Estimates, from a fitted model

Each compound, then its ML-estimated thermal conductivity [W m⁻¹ K⁻¹]
Br2RbTl 0.52
Hf2ZnCr2S8 1.60
Gd4Ni4Sb (Pbam) 8.5
Ba2Ca3Fe4Ge3O17 3.24
NiP2O6 5.8
AgTl0.6Rb1.4I3 0.243
Nb3As2Te5 3.79
Ba2BiAlO5 1.37
Co(TeO3)F 2.14
Na2CsZn2Ag5S6 0.380
Sr2Ca2V3Ag9Se16 0.398
Ba4Bi2O7 1.09
LaScSe3 1.29
KCaSbCl3F5 0.93
Ag0.445Cu1.335Ni (#225) 128
MnCd16Sn6Ge3 10.7
CsYSe2 1.79
Sr2As6O11 2.13
Ti2Sb 9.7
Mg3Hf2S7 1.77
ZrFeSb 9.2
PtCr2S4 3.45
Ce3ZrBi5 3.27
Ca2ZrSe4 1.48
ScGaO3 11.5
ScB0.9Sm0.1O3 8.4
Ga0.16Bi1.84Se3 0.65
BaTa4Ga2SnO16 1.90
BiTe0.44S0.56 0.59
Zn0.71Be0.29Se 5.2
K3LuCl6 1.37
Eu2Te3O12 3.83